# A fitted model's guesses for known or invented materials

Mg4CrPd15 in P4/mmm / ML-r2SCAN / bare plasma frequency ωpl: 3.59 eV
Ti6NbIr5 in Immm / ML-r2SCAN / bare plasma frequency ωpl: 3.61 eV
K2LiZn3Pt2O8 in P3121 / ML-r2SCAN / bare plasma frequency ωpl: 0.95 eV
Ho6Ti6Ga3Cu8Sn11 in P4/mmm / ML-r2SCAN / bare plasma frequency ωpl: 2.09 eV
Sr2PtSn3 in Cm / ML-r2SCAN / Drude plasma frequency calculated with r2SCAN: 2.89 eV
Ni3BiS in P21/m / ML-r2SCAN / bare plasma frequency ωpl: 2.97 eV
Ni5CuGa4 in P4/mmm / ML-r2SCAN / bare plasma frequency ωpl: 6.07 eV
Ti4NiP in P4/mcc / ML-r2SCAN / bare plasma frequency ωpl: 2.38 eV
GdMn12RuRh4Au2 in R-3m / ML-r2SCAN / bare plasma frequency ωpl: 2.09 eV
La2Ta15V3Ge7 in Ibam / ML-r2SCAN / bare plasma frequency ωpl: 2.18 eV
NbAl6IrRu2W4 in P21/m / ML-r2SCAN / bare plasma frequency ωpl: 3.67 eV
TaPdSn in P-62m / ML-r2SCAN / bare plasma frequency ωpl: 2.30 eV
CdAu2GeTe4 in I-4 / ML-r2SCAN+rVV10 / bare plasma frequency ωpl: 0.64 eV
Y2ZrIn4 in Immm / ML-r2SCAN / bare plasma frequency ωpl: 3.16 eV
VTcSeO3 in Cm / ML-r2SCAN+rVV10 / bare plasma frequency ωpl: 2.10 eV
ScNb2CrC3 in Cmcm / ML-r2SCAN / Drude plasma frequency calculated with r2SCAN: 2.50 eV